Predictions of a model fitted to DFT for possibly hypothetical materials (not first-principles results):

With ML-r2SCAN meta-GGA, we obtain for Al₆Ga₁₂Ru (space group P1̄) a maximum ρλ over the transport axes of 20.6 ×10⁻¹⁶ Ω m².
With ML-r2SCAN meta-GGA, we obtain for RuMg (space group C222₁) a magnetisation μ0M of 0.030 T.
Calculations on AlScBa₃O₆ (space group R3̄c) with ML-r2SCAN meta-GGA yield an effective mass of holes in the c direction of 2.09 m_0.
Calculations on Ga₂Pd₇La₃ (space group R3̄m) with ML-r2SCAN meta-GGA yield a width of the hyperbolic region of 0.000 eV.